Output of a DFT surrogate:

A Pr antisite on the In site in Pr₃InO₆ (Cmc2₁, orthorhombic) was studied in ML-hybrid DFT (HSE06) (remark: further charges may be stable; 4f levels left out), where its (+/0) defect level above the top of the valence band equals 0.68 eV.